Rough figures, taken from calculations and perturbed at random

{"compound": "zinc blende BN", "system": "La diffusing interstitially, triply positive", "method": "approximate r2SCAN", "remark": "In r2SCAN a form with the displaced host atom further from the guest, or the host further rearranged, lies up to 1.0 eV below the lowest compact form", "3D migration barrier [eV]": 3.74}
{"compound": "corundum Al2O3", "system": "Fe diffusing interstitially, doubly positive", "method": "approximate r2SCAN", "remark": "At the highest saddle the closed shell isn't the lowest electronic state; If the spin changes on the way, to 4 unpaired electrons, the barrier in r2SCAN could be as low as 3.06 eV; If the spin changes on the way, to 4 unpaired electrons, the barrier in HSE06 could be as low as 2.54 eV; If the spin changes on the way, to 2 unpaired electrons, the barrier in r2SCAN in the smaller cell could be as low as 3.61 eV", "migration barrier along [0 0 1] [eV]": 4.45}
{"compound": "rutile GeO2", "system": "As diffusing interstitially, triply positive", "method": "approximate r2SCAN", "migration barrier along [0 1 0] [eV]": 1.8}
{"compound": "Ni", "space_group": "Fm-3m", "system": "O migration by the interstitial mechanism, fcc", "method": "approximate r2SCAN", "3D migration barrier [eV]": 0.63}